# Surrogate-model predictions for materials that may not exist (not simulated directly)

ML-r2SCAN+rVV10 run on monolayer MoTe2 on ZrSiS finished: rigid work of separation = 0.3 J/m^2
ML-r2SCAN+rVV10 run on TiS2/TiS3 monolayer junction finished: rigid work of separation = 0.3 J/m^2
ML-r2SCAN+rVV10 run on ZrSiSe/h-BN monolayer junction finished: rigid work of separation = 0.3 J/m^2
ML-r2SCAN+rVV10 run on Hf(10-10)/MoSe2 monolayer junction finished: rigid work of separation = 2.3 J/m^2
ML-r2SCAN+rVV10 run on WSi2(110)/GaS monolayer junction finished: rigid work of separation = 0.6 J/m^2
ML-r2SCAN+rVV10 run on monolayer GeS on HfTe2 finished: rigid work of separation = 0.3 J/m^2
ML-r2SCAN+rVV10 run on Pd(110)/WSi2N4 monolayer junction finished: rigid work of separation = 0.8 J/m^2
ML-r2SCAN+rVV10 run on AuIn2(111)/MoSi2N4 monolayer junction finished: rigid work of separation = 0.3 J/m^2